V$_2$CoNi (P4/mmm, #123), (103) slab
functional: ML-DFT (r2SCAN)
E$_{surf}$: 2.68 J/m^2

AgGa14Al (P4/mmm), (111) surface
functional: ML-DFT (r2SCAN)
E$_{surf}$: 0.47 J/m^2

Ti$_2$MoB$_2$ (P4/mbm, #127), (101) slab
functional: ML-DFT (r2SCAN)
E$_{surf}$: 3.20 J/m^2

Ti$_6$Ge$_2$N (P4$_2$/mnm, #136), (101) slab
functional: ML-DFT (r2SCAN)
E$_{surf}$: 2.15 J/m^2

La$_3$LiP (Pnma, #62), (120) slab
functional: ML-DFT (r2SCAN)
E$_{surf}$: 0.75 J/m^2

Pd$_3$AgBi (Cm, #8), (31$\bar{1}$) slab
functional: ML-r²SCAN+rVV10
E$_{surf}$: 1.28 J/m^2

Cs$_6$Ge$_2$Se$_7$ (C2, #5), (021) slab
functional: ML-r²SCAN+rVV10
E$_{surf}$: 0.25 J/m^2

NaGaSe2 (C2/c), (010) surface
functional: ML-r²SCAN+rVV10
E$_{surf}$: 0.30 J/m^2

ZrCr$_2$Al$_4$ (I4/mmm, #139), (301) slab
functional: ML-DFT-PBEsol
E$_{surf}$: 2.05 J/m^2

CsPaGeO5 (C2/c), (110) surface
functional: ML-DFT (r2SCAN)
E$_{surf}$: 0.64 J/m^2

CaAgIn4 (Cmcm), (150) surface
functional: ML-DFT (r2SCAN)
E$_{surf}$: 0.61 J/m^2

POF (Pnma, #62), (201) slab
functional: ML-r²SCAN+rVV10
E$_{surf}$: 0.10 J/m^2

Na2ZnI4 (Pnma), (011) surface
functional: ML-r²SCAN+rVV10
E$_{surf}$: 0.21 J/m^2

cobalt chloride (Fd$\bar{3}$m, #227), (311) slab
functional: ML-r²SCAN+U+rVV10
E$_{surf}$: 0.43 J/m^2

La$_2$FeRhTe$_6$ (Pmn2$_1$, #31), (001) slab
functional: ML-r²SCAN+rVV10
E$_{surf}$: 0.56 J/m^2

TlSnP (P4/nmm, #129), (101) slab
functional: ML-r²SCAN+rVV10
E$_{surf}$: 0.42 J/m^2